## Lu$_{5}$B$_{12}$P$_{8}$Ir$_{3}$Ru$_{2}$ (Pm, No. 6)
ML-r2SCAN results
average interband ε₂ between 800 and 2500 nm: 14

## Y$_{4}$Ta$_{2}$SeS (P2/m, No. 10)
ML-r2SCAN results
average interband ε₂ between 800 and 2500 nm: 23

## La$_{6}$AuSe$_{5}$ (C2/m, No. 12)
ML-r2SCAN+rVV10 results
average interband ε₂ between 800 and 2500 nm: 30

## BaErZnGa$_{4}$Mo$_{5}$ (P2$_{1}$/c, No. 14)
ML-r2SCAN results
average interband ε₂ between 800 and 2500 nm: 34

## Ir2MnGe (P63/mmc)
ML-r2SCAN results
average interband ε₂ between 800 and 2500 nm: 33

## Si6P6PtRh (Im-3m)
ML-r2SCAN results
average interband ε₂ between 800 and 2500 nm: 15

## Y3Sr2Ag2 (C2/m)
ML-r2SCAN results
average interband ε₂ between 800 and 2500 nm: 32

## PdIrTe6 (R-3)
ML-r2SCAN+rVV10 results
average interband ε₂ between 800 and 2500 nm: 53

## Pr$_{3}$Mn$_{2}$Ru$_{4}$ (Pmmm, No. 47)
ML-r2SCAN results
average interband ε₂ between 800 and 2500 nm: 49

## Rh$_{3}$ZnGa$_{4}$ (I4/mmm, No. 139)
ML-r2SCAN results
average interband ε₂ between 800 and 2500 nm: 34

## Y$_{2}$In$_{8}$Te (P4/mmm, No. 123)
ML-r2SCAN results
average interband ε₂ between 800 and 2500 nm: 59

## CrCoAs (P-62m)
ML-r2SCAN results
average interband ε₂ between 800 and 2500 nm: 26

## Ca$_{3}$V$_{2}$Cu$_{2}$P$_{4}$ (P$\bar{3}$m1, No. 164)
ML-r2SCAN results
average interband ε₂ between 800 and 2500 nm: 10

## Sr$_{3}$Ag$_{2}$Mo$_{9}$ (Pm, No. 6)
ML-r2SCAN results
average interband ε₂ between 800 and 2500 nm: 41

## La3Zr14TaAl3Au (P1)
ML-r2SCAN results
average interband ε₂ between 800 and 2500 nm: 54

## Ta$_{3}$AuC (Cmcm, No. 63)
ML-r2SCAN results
average interband ε₂ between 800 and 2500 nm: 37